| crystal | method | remark | hole barrier from the first layer into the second [eV] |
|---|---|---|---|
| InGaN (In fraction 0.4375)/AlGaN (Al fraction 0.5625), (0001) orientation, at the in-plane lattice constant of Al0.1875Ga0.8125N | ML-HSE06 + SOC | this method failed a lab check | 0.8 |
| Zn0.5Mg0.5S0.125Se0.875/aluminum arsenide, (110) orientation, at the in-plane lattice constant of GaAs | ML-HSE06 + SOC | this method failed a lab check | -1.0 |
| In0.1875Al0.125Ga0.6875As/InAlP (In fraction 0.9375), (001) orientation, at the in-plane lattice constant of InAs | ML-HSE06 + SOC | this method failed a lab check | 0.5 |
| GaAsSb (Sb fraction 0.6875)/gallium arsenide, (001) orientation, at the in-plane lattice constant of AlAs0.875Sb0.125 | ML-HSE06 + SOC | this method failed a lab check | 0.7 |
| In0.375Al0.4375Ga0.1875As/In0.6875Ga0.3125As on InP(110) | ML-HSE06 + SOC | this method failed a lab check | -0.3 |
| Si0.21875Ge0.78125/Sn on Si0.5Ge0.5(001) | ML-HSE06 + SOC | this method failed a lab check | -0.3 |
| In0.0625Al0.375Ga0.5625Sb/aluminum antimonide, (001) orientation, at the in-plane lattice constant of GaSb | ML-HSE06 + SOC | this method failed a lab check | 0.3 |
| In0.3125Ga0.6875As0.3125Sb0.6875/InAlSb (In fraction 0.0625), (001) orientation, at the in-plane lattice constant of GaSb | ML-HSE06 + SOC | this method failed a lab check | 0.3 |